Machine-learning estimates.

When Cs₈ScAg₂F₁₇ in I-43m is calculated with ML-DFT-r2SCAN, the density ρ is 4.39 g/cm3.
We ran ML-r²SCAN shifted to the HSE06 gap on KAsMoO₆ in P312 and found that its index of refraction at 589 nm for light polarized perpendicular to the c-axis is 2.18.
When C12H34Cl6O14Er2 in P-1 is calculated with ML-r²SCAN+rVV10, the splitting of the top two valence bands is 0.020 eV.
We ran ML-r²SCAN+rVV10 with HSE06 band edges on a Ni₃Sn₄(100)/Cu₂CdSnS₄(103) Schottky contact (remark: this method failed a lab check) and found that its hole injection barrier is 0.74 eV.
When Mg₂TiTaO₆ in Immm is calculated with ML-r²SCAN+U, the pressure coefficient of the band gap dE_g/dP is -16 meV/GPa.
We ran ML-r²SCAN+rVV10 on C₅H₁₂Li₈O₈ in I-4 and found that its cohesive energy per atom is 4.18 eV per atom.
We ran ML-r²SCAN+rVV10 shifted to the HSE06 gap on C₂₈H₂₈S₂O₈ in P-1 and found that its refractive index n (λ → ∞) is 1.77.
We ran ML-DFT-r2SCAN on Sr₂Ga₂O₅ in P2₁/c and found that its below-gap reflectance is 0.083.